{"formula": "amorphous Si0.44Y0.35Al0.21OxNy (N/(N+O) = 0.23)", "xc": "ML-r2SCAN+rVV10", "remark": "a learned potential made the glass", "mass density [g/cm^3]": 3.76}
{"formula": "ScGe2Zn", "sg": "I4/mmm", "xc": "ML-PBEsol", "ρ(300 K) [uOhm cm]": 21.8}
{"formula": "Ba2Na2CoO2Se2", "sg": "Cmce", "xc": "ML-r2SCAN", "electron effective mass m* [mₑ]": 4.3}
{"formula": "CaIr2Ge2", "sg": "P3", "xc": "ML-HSE06", "estimated electronic band gap [eV]": 0.00}
{"formula": "Ba3Pt4Al7", "sg": "C2/m", "xc": "ML-r2SCAN", "E_form [eV atom⁻¹]": -0.78}
{"formula": "TaS", "sg": "P1", "xc": "ML-HSE06", "estimated electronic band gap [eV]": 0.00}
{"formula": "AgGaO2(10-11) surface", "sg": "P63/mmc", "case": "from the bulk band edges", "xc": "ML-r2SCAN", "VBM depth below vacuum [eV]": 5.04}
{"formula": "ScAl3(100) grown on SrBiO3(010)", "xc": "ML-r2SCAN+rVV10", "remark": "this method failed a lab check", "separation work [J/m2]": 3.71}
{"formula": "Y4TiN5", "sg": "Immm", "case": "N interstitial migration, path: the easiest", "xc": "ML-r2SCAN on a learned potential's paths", "migration barrier [eV]": 1.16}
{"formula": "amorphous Ga16Ge12Se54Si18", "xc": "ML-r2SCAN with HSE06's shift", "remark": "a learned potential made the glass; this method failed a lab check", "estimated Tauc gap [eV]": 1.50}
{"formula": "CuS3(100) surface", "sg": "Im-3m", "xc": "ML-r2SCAN+rVV10", "surface energy per unit area [J/m2]": 0.31}
{"formula": "amorphous Se52Si33Te15", "xc": "ML-r2SCAN", "remark": "a learned potential made the glass", "ε(0)": 6.65}